Compound, Symmetry, Method, Elastic constant (C11) [GPa]
AgAsTeO6, "P312, trigonal", ML-r²SCAN, 252
weberite-type NbNd3O7, "Cmcm, orthorhombic", ML-r²SCAN, 246
Sc5Mn4Mg, P4/mmm, ML-r²SCAN, 109
Zn5ZrCe4, "P4/mmm, tetragonal", ML-r²SCAN, 83
Bi3Au8Ba3, "C2/m, monoclinic", ML-r²SCAN+rVV10, 89
PtBaSi, "P63/mmc, hexagonal", ML-r²SCAN, 124
ZnNi6Ta, "P4/mmm, tetragonal", ML-r²SCAN, 307
Ba4Zn3Si8Rh9, "Cm, monoclinic", ML-r²SCAN, 166
Cu3AgS3, "I4cm, tetragonal", ML-r²SCAN+rVV10, 112
SnPdAs3, "P-1, triclinic", ML-r²SCAN+rVV10, 108
Cs2Te2O5, "P21/c, monoclinic", ML-r²SCAN, 40
YFeTeO6, "P-31c, trigonal", ML-r²SCAN+U, 292
CuY2Si, "Amm2, orthorhombic", ML-r²SCAN, 140
In3Mg20Ca6, "R-3m, rhombohedral", ML-r²SCAN, 67
Au6Ca5Sr2C13, "Fm-3c, cubic", ML-r²SCAN, 161
V2PSe10, P21212, ML-r²SCAN+rVV10, 47
V4SrRaO12, "I41/amd, tetragonal", ML-r²SCAN, 85
Co7Mn8Te18, "Fd-3m, cubic", ML-r²SCAN+rVV10, 96
Al2Ni7La3, "R-3m, rhombohedral", ML-r²SCAN, 168
Ni5AsSb, "P4/mmm, tetragonal", ML-r²SCAN, 233
Zn2RhCa2, "Immm, orthorhombic", ML-r²SCAN, 101
Mn6InC6, "P6/mmm, hexagonal", ML-r²SCAN, 415
Ti2Mg2Ge2N, "I4/mmm, tetragonal", ML-r²SCAN, 213
Fe3Co3Ni3Ge4Pd3, "P1, triclinic", ML-r²SCAN, 259
Ag3GaY2, "Pmm2, orthorhombic", ML-r²SCAN, 112
La8TaPd4Pt14, P4mm, ML-r²SCAN, 185
K4As2S6, "C2/m, monoclinic", ML-r²SCAN, 32
Pd2Sb3, "R-3c, rhombohedral", ML-r²SCAN, 129
Ga3Ti2Zr3, "Immm, orthorhombic", ML-r²SCAN, 152
CsSi3BP4, Pbcm, ML-r²SCAN+rVV10 and r²SCAN, 62
Fe2RbSb2, "I4/mmm, tetragonal", ML-r²SCAN, 60
C15H15NO5, P-1, ML-r²SCAN+rVV10, 21